A fitted model's guesses:

[ML-r2SCAN meta-GGA] Zr3MoN5 in P2/m, No. 10, (201) slab: work function φ = 3.09 eV
[ML-r2SCAN meta-GGA] Hf3TaTc3GeP2 in P2/m, No. 10: plasma energy ħω_p = 2.78 eV
[ML-r2SCAN meta-GGA] Li3Sr2TaO6 in C2/m, No. 12: hole eff. mass = 2.59 m_e
[ML-r2SCAN meta-GGA] VFe3Co in P2_1/m, No. 11: plasma energy ħω_p = 3.97 eV
[ML-PBEsol + spin-orbit coupling] Ni6Ge3Sb in Pmc2_1, No. 26: resistivity ρ at 300 K = 22.7 uOhm cm
[ML-r2SCAN meta-GGA] K2AlAg15Rh16S34 in P2/m, No. 10 (remark: without LO-TO splitting): highest Γ-point phonon frequency = 401 1/cm
[ML-r2SCAN+rVV10 with HSE06 band edges] Pd(001) in contact with SiC(11−20) (4H structure): Schottky barrier to the conduction band = 1.81 eV
[ML-r2SCAN meta-GGA] Li2CuVSe2S2 in Pmn2_1, No. 31: electron effective mass = 4.2 m_e
[ML-r2SCAN meta-GGA] TiW3N4 in C2: enthalpy of formation = -0.78 eV/atom
[ML-r2SCAN+rVV10] MgMn4P2H4Cl2 in bilayer form (remark: this method failed a lab check): work of separation = 0.315 J/m²
[ML-r2SCAN with HSE06 band edges] PtGe/InAlAs2(001) contact (remark: this method failed a lab check): Schottky barrier to the conduction band = 0.64 eV
[ML-r2SCAN meta-GGA] I impurity in Al at T = 650 K: free energy of solute segregation to grain boundaries = -1.78 eV
[ML-r2SCAN with HSE06 band edges] InPaO4 in P2/c, interstitial O, in the growth that favours it most (remark: further charges may be stable): defect formation energy E^f for a mid-gap Fermi level = 2.18 eV
[ML-r2SCAN meta-GGA] BaSr8Ca4 in I4/m, No. 87: plasma energy ħω_p = 2.07 eV
[ML-r2SCAN+rVV10] BiCu2Br6 in P2221: shear elastic modulus = 6.9 GPa
[ML-r2SCAN+U and HSE06] KCaMn2(HPO4)2(PO4) in C2/c, No. 15: electronic contribution to the dielectric constant = 2.66